At the ML-r2SCAN+rVV10 level, Mg<sub>28.6</sub>Li<sub>16.3</sub>Si<sub>6.1</sub>O<sub>49</sub> glass (remark: a learned potential made the glass) shows a density (d) of 2.7 g/cc.

At the ML-r2SCAN+rVV10 level, B<sub>23.9</sub>Si<sub>7</sub>Ta<sub>4.4</sub>Al<sub>1.5</sub>O<sub>63.2</sub> glass (remark: a learned potential made the glass) shows a density (d) of 2.8 g/cc.

According to ML-r2SCAN+rVV10, Ge–B–Sr–Zn–O–N glass (26.5 at.% Ge, 5.4 at.% B, 4.2 at.% Sr, 2.3 at.% Zn, 49.9 at.% O and 11.7 at.% N) (remark: a learned potential made the glass) has a density (d) of 4.2 g/cc.

According to ML-r2SCAN+rVV10, GaS glass (atomic ratio Ga:S = 54:46) (remark: a learned potential made the glass) has a density (d) of 4.0 g/cc.

At the ML-r2SCAN+rVV10 level, Pb<sub>25.5</sub>Ge<sub>16.3</sub>O<sub>58.2</sub> glass (remark: a learned potential made the glass) shows a density (d) of 7.0 g/cc.

According to ML-r2SCAN+rVV10, Ta<sub>20.9</sub>Zn<sub>7.6</sub>B<sub>4.6</sub>O<sub>66.8</sub> glass (remark: a learned potential made the glass) has a density (d) of 6.8 g/cc.

At the ML-r2SCAN+rVV10 level, amorphous Ge30Sb19Se51 (remark: a learned potential made the glass) shows a density (d) of 5.0 g/cc.

According to ML-r2SCAN+rVV10, Si<sub>22.7</sub>Nb<sub>5.8</sub>Hf<sub>3.9</sub>O<sub>67.6</sub> glass (remark: a learned potential made the glass) has a density (d) of 3.3 g/cc.